A fitted model's guesses for materials that may not exist (not calculations)

When monolayer SnSe2 on TiN(100) is calculated with ML-r²SCAN+rVV10, the unrelaxed work of adhesion is 1.2 J/m².